Predictions of a model fitted to DFT (not first-principles results):

AgGeTeSe glass (atomic ratio Ag:Ge:Te:Se = 9:17:22:52) by ML-r²SCAN+rVV10 (remark: a learned potential made the glass) => Young's modulus 21 GPa
Si₂₆.₃La₅.₁Zr₂.₇O₆₅.₈ glass by ML-r²SCAN+rVV10 (remark: a learned potential made the glass) => Young's modulus 67 GPa
Sn₂₇.₈Ta₃.₆Si₁.₃O₆₇.₃ glass by ML-r²SCAN+rVV10 (remark: a learned potential made the glass) => Young's modulus 120 GPa
amorphous Al82B18 oxide by ML-r²SCAN+rVV10 (remark: a learned potential made the glass) => Young's modulus 145 GPa
La₂₃.₉Ti₁₁.₆Te₁.₉O₆₂.₇ glass by ML-r²SCAN+rVV10 (remark: a learned potential made the glass) => Young's modulus 85 GPa
amorphous W55Pb30Ca15 oxide by ML-r²SCAN+rVV10 (remark: a learned potential made the glass) => Young's modulus 37 GPa
GeSbTe glass (atomic ratio Ge:Sb:Te = 15:62:23) by ML-r²SCAN+rVV10 (remark: a learned potential made the glass) => Young's modulus 31 GPa
non-crystalline CoNbFe (atomic ratio Co:Nb:Fe = 65:19:16) by ML-r²SCAN (remark: a learned potential made the glass; the modulus is about 15% above a fully relaxed glass's) => Young's modulus 158 GPa
Hf₂₂.₄Ta₇.₁Al₁.₆Zr₁.₃O₆₇.₆ glass by ML-r²SCAN+rVV10 (remark: a learned potential made the glass) => Young's modulus 139 GPa
B₂₃.₉Ge₁₁.₆Zr₁.₉O₆₂.₇ glass by ML-r²SCAN+rVV10 (remark: a learned potential made the glass) => Young's modulus 34 GPa
non-crystalline TiMoP (atomic ratio Ti:Mo:P = 54:21:25) by ML-r²SCAN (remark: a learned potential made the glass; the modulus is about 15% above a fully relaxed glass's) => Young's modulus 158 GPa
Al₂₄.₉Zr₇.₅Mg₅.₁Ga₂O₆₀.₅ glass by ML-r²SCAN+rVV10 (remark: a learned potential made the glass) => Young's modulus 143 GPa
amorphous Hf61Al23Zr16 oxide by ML-r²SCAN+rVV10 (remark: a learned potential made the glass) => Young's modulus 151 GPa
La₃₇.₄Sr₃.₃O₅₉.₃ glass by ML-r²SCAN+rVV10 (remark: a learned potential made the glass) => Young's modulus 72 GPa
Al₃₆.₈Y₃.₂O₆₀ glass by ML-r²SCAN+rVV10 (remark: a learned potential made the glass) => Young's modulus 153 GPa
CrH glass (atomic ratio Cr:H = 39:61, density 2.086 g/cm³) by ML-r²SCAN+rVV10 (remark: a learned potential made the glass) => Young's modulus 150 GPa
non-crystalline PtTiTaSi (atomic ratio Pt:Ti:Ta:Si = 68:14:8:10) by ML-r²SCAN (remark: a learned potential made the glass; the modulus is about 15% above a fully relaxed glass's) => Young's modulus 134 GPa
SiTe glass (atomic ratio Si:Te = 15:85) by ML-r²SCAN+rVV10 (remark: a learned potential made the glass) => Young's modulus 18 GPa
SnAsTe glass (atomic ratio Sn:As:Te = 31:21:48) by ML-r²SCAN+rVV10 (remark: a learned potential made the glass) => Young's modulus 25 GPa
Sn₂₀.₁Ga₁₁.₆Si₃.₅O₆₄.₇ glass by ML-r²SCAN+rVV10 (remark: a learned potential made the glass) => Young's modulus 121 GPa
Al–Ca–Si–O–N glass (19.8 at.% Al, 14.1 at.% Ca, 10.1 at.% Si, 40.4 at.% O and 15.7 at.% N) by ML-r²SCAN+rVV10 (remark: a learned potential made the glass) => Young's modulus 117 GPa
TeS glass (atomic ratio Te:S = 45:55) by ML-r²SCAN+rVV10 (remark: a learned potential made the glass) => Young's modulus 16 GPa
Al₁₄.₅Ba₁₃.₇Si₁₂.₁O₅₉.₇ glass by ML-r²SCAN+rVV10 (remark: a learned potential made the glass) => Young's modulus 62 GPa
InTe glass (atomic ratio In:Te = 29:71) by ML-r²SCAN+rVV10 (remark: a learned potential made the glass) => Young's modulus 24 GPa
amorphous La71C17B12 oxide by ML-r²SCAN+rVV10 (remark: a learned potential made the glass) => Young's modulus 74 GPa
Bi–O–N glass (45.5 at.% Bi, 27.3 at.% O and 27.3 at.% N) by ML-r²SCAN+rVV10 (remark: a learned potential made the glass) => Young's modulus 41 GPa
amorphous Ba90B10 oxide by ML-r²SCAN+rVV10 (remark: a learned potential made the glass) => Young's modulus 36 GPa
Si:H glass (75 at.% Si and 25 at.% H, density 2.072 g/cm³) by ML-r²SCAN+rVV10 (remark: a learned potential made the glass) => Young's modulus 82 GPa
non-crystalline NiZrP (atomic ratio Ni:Zr:P = 80:7:13) by ML-r²SCAN (remark: a learned potential made the glass; the modulus is about 15% above a fully relaxed glass's) => Young's modulus 122 GPa
Te₂Se₃ glass by ML-r²SCAN+rVV10 (remark: a learned potential made the glass) => Young's modulus 16 GPa
non-crystalline TiZr (atomic ratio Ti:Zr = 65:35) by ML-r²SCAN (remark: a learned potential made the glass; the modulus is about 15% above a fully relaxed glass's) => Young's modulus 75 GPa
Si–Al–Y–O–N glass (21.4 at.% Si, 10.7 at.% Al, 7.5 at.% Y, 41.1 at.% O and 19.3 at.% N) by ML-r²SCAN+rVV10 (remark: a learned potential made the glass) => Young's modulus 134 GPa